ML-r2SCAN shifted to the HSE06 gap gives LiPdGaF6 (P-31c) a theoretical maximum power conversion efficiency of a 0.5 μm thick solar cell from direct absorption of 0 %.

ML-r2SCAN shifted to the HSE06 gap predicts that pyrochlore sodium antimonate has a theoretical maximum power conversion efficiency of a 0.5 μm thick solar cell from direct absorption of 0 %.

ML-r2SCAN+rVV10 shifted to the HSE06 gap gives RbZnAcTe3 (Cmcm) a theoretical maximum power conversion efficiency of a 0.5 μm thick solar cell from direct absorption of 12 %.

ML-r2SCAN+U shifted to the HSE06 gap predicts that FeMoO3 (P-3m1, #164) has a theoretical maximum power conversion efficiency of a 0.5 μm thick solar cell from direct absorption of 21 %.

ML-r2SCAN+rVV10 shifted to the HSE06 gap predicts that C14H15Sn2N3Pb (P-1) has a theoretical maximum power conversion efficiency of a 0.5 μm thick solar cell from direct absorption of 1 %.

ML-r2SCAN shifted to the HSE06 gap gives TiGe4O10 (P-1, #2) a theoretical maximum power conversion efficiency of a 0.5 μm thick solar cell from direct absorption of 0 %.

ML-r2SCAN shifted to the HSE06 gap gives Ba2AgF6 (Cmce, #64) a theoretical maximum power conversion efficiency of a 0.5 μm thick solar cell from direct absorption of 2 %.

ML-r2SCAN+U shifted to the HSE06 gap predicts that KAlVF6 (Imma) has a theoretical maximum power conversion efficiency of a 0.5 μm thick solar cell from direct absorption of 0 %.

ML-r2SCAN shifted to the HSE06 gap predicts that Cs2ScN2F4 (C2/m, #12) has a theoretical maximum power conversion efficiency of a 0.5 μm thick solar cell from direct absorption of 3 %.

ML-r2SCAN shifted to the HSE06 gap gives CrV3O9 (C2/c) a theoretical maximum power conversion efficiency of a 0.5 μm thick solar cell from direct absorption of 2 %.

ML-r2SCAN shifted to the HSE06 gap + spin-orbit coupling predicts that CsAgPb2Cl6 (R3, #146) has a theoretical maximum power conversion efficiency of a 0.5 μm thick solar cell from direct absorption of 5 %.

ML-r2SCAN+rVV10 shifted to the HSE06 gap predicts that C14H10F2Y2O2 (P21/c) has a theoretical maximum power conversion efficiency of a 0.5 μm thick solar cell from direct absorption of 1 %.

ML-r2SCAN+rVV10 shifted to the HSE06 gap gives Te22H20Ag2F6N4O6Se2 (P-1, #2) a theoretical maximum power conversion efficiency of a 0.5 μm thick solar cell from direct absorption of 20 %.

ML-r2SCAN shifted to the HSE06 gap gives MgAu2O4 (I41/amd, #141) a theoretical maximum power conversion efficiency of a 0.5 μm thick solar cell from direct absorption of 2 %.

ML-r2SCAN shifted to the HSE06 gap predicts that Cu3N4O6F6 (Cm, #8) has a theoretical maximum power conversion efficiency of a 0.5 μm thick solar cell from direct absorption of 2 %.

ML-r2SCAN+rVV10 shifted to the HSE06 gap gives Na2LiTeHO4 (P21/m, #11) a theoretical maximum power conversion efficiency of a 0.5 μm thick solar cell from direct absorption of 0 %.

ML-r2SCAN+rVV10 shifted to the HSE06 gap predicts that Rb3B2InO6 (Cc) has a theoretical maximum power conversion efficiency of a 0.5 μm thick solar cell from direct absorption of 0 %.

ML-r2SCAN+rVV10 shifted to the HSE06 gap gives SrBa2Po3 (Immm) a theoretical maximum power conversion efficiency of a 0.5 μm thick solar cell from direct absorption of 12 %.

ML-r2SCAN shifted to the HSE06 gap gives SrNb4HgP2O17 (R-3m, #166) a theoretical maximum power conversion efficiency of a 0.5 μm thick solar cell from direct absorption of 0 %.

ML-r2SCAN shifted to the HSE06 gap + spin-orbit coupling predicts that K3Bi2InTe6 (C2/m) has a theoretical maximum power conversion efficiency of a 0.5 μm thick solar cell from direct absorption of 24 %.

ML-r2SCAN shifted to the HSE06 gap predicts that K3HfNbO5 (P42/n, #86) has a theoretical maximum power conversion efficiency of a 0.5 μm thick solar cell from direct absorption of 16 %.

ML-r2SCAN+U+rVV10 shifted to the HSE06 gap predicts that C3H7NCrS7 (P212121, #19) has a theoretical maximum power conversion efficiency of a 0.5 μm thick solar cell from direct absorption of 13 %.

ML-r2SCAN shifted to the HSE06 gap predicts that Ra2SrWO6 (Fm-3m, #225) has a theoretical maximum power conversion efficiency of a 0.5 μm thick solar cell from direct absorption of 0 %.

ML-r2SCAN shifted to the HSE06 gap predicts that Mg2InVO6 (R3, #146) has a theoretical maximum power conversion efficiency of a 0.5 μm thick solar cell from direct absorption of 2 %.

ML-r2SCAN shifted to the HSE06 gap gives orthorhombic barium hydride a theoretical maximum power conversion efficiency of a 0.5 μm thick solar cell from direct absorption of 0 %.

ML-r2SCAN+U shifted to the HSE06 gap predicts that MgCu11O18 (P1, #1) has a theoretical maximum power conversion efficiency of a 0.5 μm thick solar cell from direct absorption of 26 %.

ML-r2SCAN shifted to the HSE06 gap predicts that Si6ZrMoS8 (F-43m, #216) has a theoretical maximum power conversion efficiency of a 0.5 μm thick solar cell from direct absorption of 25 %.

ML-r2SCAN shifted to the HSE06 gap predicts that MgZrRhIn (F-43m, #216) has a theoretical maximum power conversion efficiency of a 0.5 μm thick solar cell from direct absorption of 15 %.

ML-r2SCAN shifted to the HSE06 gap gives Li9Ac2Y2AlO12 (P2/m, #10) a theoretical maximum power conversion efficiency of a 0.5 μm thick solar cell from direct absorption of 0 %.

ML-r2SCAN+rVV10 shifted to the HSE06 gap predicts that Tl2Pb2US6 (C2/m) has a theoretical maximum power conversion efficiency of a 0.5 μm thick solar cell from direct absorption of 10 %.

ML-r2SCAN shifted to the HSE06 gap predicts that Ag3BO3 (silver orthoborate) (P21/c, #14) has a theoretical maximum power conversion efficiency of a 0.5 μm thick solar cell from direct absorption of 11 %.

ML-r2SCAN shifted to the HSE06 gap gives MnSb4F13 (I-4, #82) a theoretical maximum power conversion efficiency of a 0.5 μm thick solar cell from direct absorption of 0 %.